BaRaB4O8 (space group P-1)
functional: ML-r2SCAN meta-GGA
formation enthalpy: -2.90 eV/atom

a-Te0.79Ge0.11Ga0.1
functional: ML-r2SCAN with HSE06's shift
remark: a learned potential made the glass; this method failed a lab check
estimated optical band gap E_g from the Tauc plot: 0.62 eV

crystalline Mo3TaN4 on amorphous ZrO2 with 2 O/nm² between them
functional: ML-r2SCAN meta-GGA
remark: a learned potential made the glass; this method failed a lab check
metal gate effective work function: 4.14 eV

amorphous Si54Al38Y8 oxide
functional: ML-r2SCAN meta-GGA
remark: a learned potential made the glass
E_form: -3.05 eV/atom

CoAl(110)/TiH2(101)
functional: ML-r2SCAN+rVV10
remark: this method failed a lab check
ideal work of separation: 2.85 J m⁻²

Os on GaN(0001)
functional: ML-r2SCAN with HSE06 band edges
remark: this method failed a lab check
n-SBH: 1.89 eV

Ti5GeN4 (space group No. 194), (10-16) slab
functional: ML-r2SCAN meta-GGA
E_vac − E_F: 3.48 eV

MgTi2O5(SeO3)2 (space group No. 2)
functional: ML-r2SCAN+rVV10
remark: without LO-TO splitting
highest-frequency Γ mode without LO–TO splitting: 988 cm^-1

Ge2OS (space group No. 11)
functional: ML-r2SCAN meta-GGA
r2SCAN high-frequency relative permittivity: 7.87

Si0.78125Ge0.21875/Si0.375Ge0.625 on Si0.5Ge0.5(001)
functional: ML-HSE06+SOC
remark: this method failed a lab check
band offset CBM(second layer) − CBM(first layer): 0.36 eV

Zr2Co17 (space group No. 166)
functional: ML-r2SCAN meta-GGA
ρ(300 K): 28.3 uOhm cm

InKF4 (space group No. 62), (111) slab, from the bulk band edges
functional: ML-r2SCAN meta-GGA
IP: 8.87 eV